Neural-network predictions for possibly hypothetical materials (not simulated directly):

When PdGaO₂ in #166 is calculated with ML-DFT-r2SCAN, the bulk modulus K is 194 GPa.
When CoGaAl₂ in #194 is calculated with ML-DFT-r2SCAN, the bulk modulus K is 131 GPa.
We ran ML-DFT-r2SCAN on HfRhBi in #216 and found that its bulk modulus K is 139 GPa.
We ran ML-r2SCAN+rVV10 on C₁₀H₁₉N₂O₄P in #2 and found that its bulk modulus K is 13.6 GPa.
When LiMoF₇ in #198 is calculated with ML-r2SCAN+U, the bulk modulus K is 15.7 GPa.
We ran ML-DFT-r2SCAN on ZrRh₂Ge₂ in #160 and found that its bulk modulus K is 168 GPa.
We ran ML-DFT-r2SCAN on SbSi₁₅F₆₄ in #215 and found that its bulk modulus K is 13.1 GPa.
When Ca₂Be₄GaTe₄S in #164 is calculated with ML-r2SCAN+rVV10, the bulk modulus K is 54 GPa.